Formula & Functional & Remark & Estimated Tauc gap [eV] \\
\hline
amorphous SiYBOxNy (Si:Y:B = 63:30:7, O:N = 58:42) & ML-r²SCAN with HSE06's shift & a learned potential made the glass; this method failed a lab check & 4.71 \\
amorphous Si67Zn23Al6N4 oxide & ML-r²SCAN with HSE06's shift & a learned potential made the glass; this method failed a lab check & 5.00 \\
amorphous Zn0.75Ge0.16W0.09O1.34 & ML-r²SCAN with HSE06's shift & a learned potential made the glass; this method failed a lab check & 3.25 \\
non-crystalline 32.2In2O3-33.6WO3-26.6SnO2-7.7Ga2O3 (mol%) & ML-r²SCAN with HSE06's shift & a learned potential made the glass; this method failed a lab check & 3.49 \\
amorphous Y0.69Hf0.18Nb0.13O1.72 & ML-r²SCAN with HSE06's shift & a learned potential made the glass; this method failed a lab check & 4.62 \\
amorphous As28Bi50Se22 & ML-r²SCAN with HSE06's shift & a learned potential made the glass; this method failed a lab check & 0.72 \\
amorphous La0.5Si0.29Mg0.21O1.54 & ML-r²SCAN with HSE06's shift & a learned potential made the glass; this method failed a lab check & 5.81 \\
amorphous AlBaBOxNy (Al:Ba:B = 75:21:4, O:N = 53:47) & ML-r²SCAN with HSE06's shift & a learned potential made the glass; this method failed a lab check & 3.82 \\